According to ML-DFT (r2SCAN), Y2S3 (space group Pnma) (at 300 K) has a 100 × κC/(κP + κC) of 8.
According to ML-r2SCAN+rVV10, RbMgInP2 (space group No. 12) (calculated at 300 K) has a 100 × κC/(κP + κC) of 4.
According to ML-r2SCAN+rVV10, Be3Cu2O4Br2 (space group Pc) (at 300 K) has a 100 × κC/(κP + κC) of 7.
According to ML-DFT (r2SCAN), PbNiF6 (space group No. 148) (calculated at 300 K) has a 100 × κC/(κP + κC) of 5.
At the ML-DFT (r2SCAN) level, Ba5Sb4O15 (space group No. 164) (calculated at 300 K) shows a 100 × κC/(κP + κC) of 15.
At the ML-DFT (r2SCAN) level, AgRa3NbO6 (space group No. 167) (calculated at 300 K) shows a 100 × κC/(κP + κC) of 28.
At the ML-r2SCAN+rVV10 level, SrAgLaS3 (space group No. 11) (calculated at 300 K) shows a 100 × κC/(κP + κC) of 12.
According to ML-r2SCAN+U, Ni6BiB2Sb3O18 (space group P1) (at 300 K) has a 100 × κC/(κP + κC) of 10.
At the ML-DFT (r2SCAN) level, Sr4N2HBr (space group No. 166) (calculated at 300 K) shows a 100 × κC/(κP + κC) of 5.
According to ML-DFT (r2SCAN), CsTmS2 (space group No. 166) (calculated at 300 K) has a 100 × κC/(κP + κC) of 2.
According to ML-r2SCAN+U, KMnV2O7 (space group No. 5) (calculated at 300 K) has a 100 × κC/(κP + κC) of 27.
At the ML-DFT (r2SCAN) level, LiSiBS4 (space group No. 82) (calculated at 300 K) shows a 100 × κC/(κP + κC) of 1.
According to ML-DFT (r2SCAN), KNaLaTaO5 (space group No. 129) (calculated at 300 K) has a 100 × κC/(κP + κC) of 13.
At the ML-DFT (r2SCAN) level, Sr2La3Sb3O14 (space group R-3m) (at 300 K) shows a 100 × κC/(κP + κC) of 16.
At the ML-r2SCAN+rVV10 level, YOBr (space group No. 129) (calculated at 300 K) shows a 100 × κC/(κP + κC) of 2.
According to ML-DFT (r2SCAN), SrTi2O5 (space group Pnma) (at 300 K) has a 100 × κC/(κP + κC) of 13.